# Approximate values from a learned model for real and hypothetical materials (not calculations)

| Compound | Symmetry | Functional | Imaginary dielectric function ε2 (interband only) at 1.5 eV |
|---|---|---|---|
| ordered Ba1.5Ca0.5B3TePt12 | No. 166 | ML-DFT (r2SCAN) | 26 |
| Zr5Ru4Pt | P4/mmm | ML-DFT (r2SCAN) | 24 |
| V2Ti9Cu intermetallic | No. 123 | ML-DFT (r2SCAN) | 26 |
| AuSbSe | No. 31 | ML-r²SCAN+rVV10 | 20 |
| Pd9Bi3NiFe8Mg3 | No. 225 | ML-DFT (r2SCAN) | 25 |
| La8HoAl2 intermetallic | No. 12 | ML-DFT (r2SCAN) | 36 |
| La2AuZn | P4/mmm | ML-DFT (r2SCAN) | 23 |
| Ge15RhSe19 | No. 160 | ML-DFT (r2SCAN) | 11 |
| AgTe (silver telluride) | No. 15 | ML-DFT (r2SCAN) | 7 |
| SnCr4B (tin chromium boride) | No. 191 | ML-DFT (r2SCAN) | 27 |
| Zr3Pt4Ca2 intermetallic | No. 12 | ML-DFT (r2SCAN) | 20 |
| La8In2Si (lanthanum indium silicide) | No. 12 | ML-DFT (r2SCAN) | 32 |
| TbMo6Se8 | R-3 | ML-DFT (r2SCAN) | 4.6 |
| Sr2ZnIr2Ga intermetallic | No. 63 | ML-DFT (r2SCAN) | 20 |
| Ag4Ba3P4F2 | No. 10 | ML-DFT (r2SCAN) | 3.4 |
| Ba2Ir3ZnSb4 | P-4m2 | ML-r²SCAN+rVV10 | 15 |
| Pb4PtCuFe2Ba2 | No. 115 | ML-DFT (r2SCAN) | 21 |
| MnCo2Ir intermetallic | No. 63 | ML-DFT (r2SCAN) | 36 |
| ZrGaCo2Ir4 intermetallic | No. 26 | ML-DFT (r2SCAN) | 35 |
| ordered Ta2In0.5Ga0.5C | No. 187 | ML-DFT (r2SCAN) | 21 |
| Ni3NaSe8 (nickel sodium selenide) | No. 12 | ML-r²SCAN+rVV10 | 23 |
| Y4ScAl3Fe4 intermetallic | No. 139 | ML-DFT (r2SCAN) | 24 |
| Mg5Pd4Zn4 intermetallic | No. 87 | ML-DFT (r2SCAN) | 19 |
| Ti3NiBi intermetallic | No. 11 | ML-DFT (r2SCAN) | 26 |
| Cu2NiSb2O4S2 | No. 139 | ML-r²SCAN+rVV10 | 5.5 |
| Cu5Zn4Ga | P4/mmm | ML-DFT (r2SCAN) | 3.0 |
| Y2BiAs4 (yttrium bismuth arsenide) | No. 115 | ML-r²SCAN+rVV10 | 14 |
| La3ZrAl8 intermetallic | No. 156 | ML-DFT (r2SCAN) | 33 |
| Ta4Br5Si6 | No. 36 | ML-DFT (r2SCAN) | 4.7 |
| ScMgZnAu intermetallic | No. 216 | ML-DFT (r2SCAN) | 14 |
| Sn2PdH2 (tin palladium hydride) | No. 139 | ML-DFT (r2SCAN) | 17 |
| Sc2SrSb2O | No. 123 | ML-r²SCAN+rVV10 | 7 |